ML estimates for materials that may not exist (not first-principles results).

ML-r2SCAN+rVV10 run on Zr5Sc5BiAsN10 (Fm-3m) finished: estimated bandgap = 0.00 eV
ML-r2SCAN run on CsRe12Si10Sb2 (P4/mmm) finished: estimated bandgap = 0.00 eV